Crystal; Space group; Case; Method; Remark; Result
CuO2; Pbca; -; ML-HSE06; -; estimated bandgap 1.94 eV
Sc2IrCd(001) slab; P4/mmm, tetragonal; -; ML-r²SCAN; -; surface energy γ 1.17 J m-2
amorphous Co66B21Fe13; -; -; ML-r²SCAN; a learned potential made the glass; E_form 0.02 eV per atom
YHf2Co3SiGe2(001) slab; P42/mmc, tetragonal; -; ML-GGA-PBEsol; -; work function Φ 2.80 eV
Fm-3m LaSb(100)/P6222 CrSi2(10-10) interface; -; -; ML-r2SCAN+rVV10; this method failed a lab check; separation work 1.88 J m-2
CsLi2Cl3; Cmcm; -; ML-r2SCAN+rVV10; -; electron effective mass m* 0.47 m0
Ra4OCl6; P63mc, hexagonal; -; ML-HSE06; -; ion-clamped dielectric constant 2.89
Pnnm RuSb2(010) contacted by I4/mcm CuAl2(110); -; -; ML-r2SCAN+rVV10 with HSE06 band edges; this method failed a lab check; n-type barrier height -0.11 eV
TiNb2O4; Fd-3m, cubic; -; ML-r2SCAN+U, with HSE06's ε∞; -; static k value 16.0
CZGeSe; I-42m, tetragonal; copper vacancy diffusion, ion charge: 1, path: the easiest; ML-HSE06 on a learned potential's paths; -; Em 0.98 eV
amorphous Ti42Ta25Zr19Al14 oxide; -; -; ML-r2SCAN with HSE06's shift; "a learned potential made the glass; this method failed a lab check"; estimated Tauc-plot optical bandgap 4.28 eV
Fm-3m PbSe(100)/P63mc ZnO(10-10) interface; -; -; ML-r2SCAN+rVV10 with HSE06 band edges; -; valence-band offset (PbSe minus ZnO) 2.08 eV
HfRh2C2(100) slab; Fddd, orthorhombic; -; ML-r²SCAN; -; work function Φ 4.37 eV
Ga(NH3)F3; Aem2, orthorhombic; -; ML-HSE06; -; estimated bandgap 7.61 eV
Fd-3m Si(100)/R-3m Ba2PF(10-14) interface; -; -; ML-r2SCAN+rVV10; this method failed a lab check; separation work 1.42 J m-2
1L-Sb2Te3/Fe(110); -; -; ML-r2SCAN+rVV10 with HSE06 band edges; this method failed a lab check; n-type barrier height -0.25 eV
Li2AcMg2BiS6(1-10) slab; P-1, triclinic; from the bulk band edges; ML-r²SCAN; -; ionization potential 5.29 eV
ScPtCuAu; I-4m2, tetragonal; -; ML-r²SCAN; -; modulus of elasticity in shear 58 GPa
Sb3Ti deposited on amorphous SiO2; -; -; ML-r²SCAN; "a learned potential made the glass; this method failed a lab check"; metal gate effective work function 4.36 eV
Ga0.3125In0.6875P–Al0.75Ga0.25As0.6875Sb0.3125 heterointerface on a (001) InP substrate; -; -; ML-HSE06 with spin–orbit coupling; this method failed a lab check; valence-band offset (In0.6875Ga0.3125P minus Al0.75Ga0.25As0.6875Sb0.3125) -0.33 eV
Co5Ge; Pmmn; (010) surface; ML-r²SCAN; -; work function Φ 4.64 eV
YCo2Si; Fm-3m, cubic; -; ML-r²SCAN; -; modulus of elasticity in shear 62 GPa
Be9V2Cr3Co3Ni9; P4/mmm, tetragonal; -; ML-r²SCAN; -; Drude plasma frequency 2.55 eV
amorphous Nb17.4Ge8.8Si4.3O69.6; -; -; ML-r2SCAN+rVV10; a learned potential made the glass; E_form -2.55 eV per atom